Machine-learning estimates, not calculations

When Pnma Fe₃C (010) covered by Im3̄m Na (110) is calculated with ML-estimated r2SCAN+rVV10, the interfacial work of separation is 1.3 J/m².
We ran ML-estimated r2SCAN+rVV10 on C2/m ZnV₂O₆ (001) covered by P2₁/c Pb₂O₃ (100) and found that its interfacial work of separation is 0.78 J/m².